V5Sn4 in Pnma by ML-r2SCAN -> estimated band-gap energy 0.00 eV
PdAuZn6 in P4/mmm by ML-r2SCAN -> estimated band-gap energy 0.00 eV